Surrogate-model predictions

When a complex of an extra, interstitial Be atom and a N_i interstitial in diamond-cubic Ge (Fd-3m) is calculated with surrogate HSE06 (remark: shallow levels aren't counted), the +1/-1 level relative to the VBM is 0.69 eV.

We ran estimated HSE06 on Mg on the Al sublattice immediately neighbouring interstitial N in wurtzite AlN (remark: shallow levels aren't counted) and found that its -2/-4 thermodynamic level (from VBM) is 5.42 eV.

We ran surrogate HSE06 on the C_i defect in the first coordination shell of Ag at a site normally held by Si in Si-I (remark: shallow levels aren't counted) and found that its 0/-1 thermodynamic level (from VBM) is 0.63 eV.

We ran ML-hybrid DFT (HSE06) on hafnium incorporated on the gallium sublattice next to interstitial vanadium in zinc-blende GaAs (F-43m) (remark: shallow levels aren't counted) and found that its (+/0) CTL above the VBM is 1.23 eV.

We ran estimated HSE06 on Mo on Hf's site next to interstitial Mn in HfSiO4 (I41/amd) (remark: shallow levels aren't counted) and found that its -1/-2 thermodynamic level (from VBM) is 6 eV.

When a nearest-neighbor pair of La on the B site and an Ag_B substitution in zinc-blende BAs is calculated with surrogate HSE06 (remark: shallow levels aren't counted), the +1/0 thermodynamic level (from VBM) is 0.22 eV.

We ran estimated HSE06 on a titanium atom occupying a silicon site paired with titanium substituting for silicon in 4H-SiC (remark: shallow levels aren't counted) and found that its 0/-1 ionization level above the VBM is 2.85 eV.

We ran ML-estimated HSE06 on a complex of gallium substituting for silicon and a missing nitrogen atom in Si2N2O (Cmc21) (remark: shallow levels aren't counted) and found that its thermodynamic charge transition level (-1/-2) from the valence band is 4.73 eV.

When P on O's site next to interstitial K in wurtzite ZnO (P63mc) is calculated with surrogate HSE06 (remark: shallow levels aren't counted), the position of the +2/+1 level above the VBM is 0.65 eV.

When one F atom in an interstitial position as a nearest neighbour of one I atom in place of a host O atom in alpha-quartz SiO2 (P3221) is calculated with estimated HSE06 (remark: shallow levels aren't counted), the energy of the +2/+1 transition above the valence band top is 0.56 eV.

When Re on W's site next to interstitial O in tungstenite (WS2) (P63/mmc) is calculated with estimated HSE06 (remark: shallow levels aren't counted), the location of ε(+1/-1) above the valence band edge is 0.73 eV.

When Ba in place of one Hf atom next to P in place of one Hf atom in monoclinic HfO2 is calculated with surrogate HSE06 (remark: shallow levels aren't counted), the -1/-3 thermodynamic level (from VBM) is 4.56 eV.

When the Mn_Ga-S_O pair in β-Ga2O3 is calculated with ML-predicted HSE06 (remark: shallow levels aren't counted), the energy of the +1/0 transition above the valence band top is 1.71 eV.

We ran estimated HSE06 on the nearest-neighbour pair of a single Te atom replacing Se and Ag occupying one W site in 2H-WSe2 (P63/mmc) (remark: shallow levels aren't counted) and found that its transition level for -1/-2 relative to the VBM is 1 eV.

We ran ML-estimated HSE06 on P occupying one B site directly beside Y on the B sublattice in cubic BN (remark: shallow levels aren't counted) and found that its (0/-2) level measured from the valence band maximum is 5.53 eV.

When Sn on Zn's site next to interstitial vanadium (V, which isn't a vacancy) in InGaZnO4 (P2/m) (an ordered alloy) is calculated with ML-hybrid DFT (HSE06) (remark: shallow levels aren't counted), the E(+5/+4) - E$_{VBM}$ is 1.31 eV.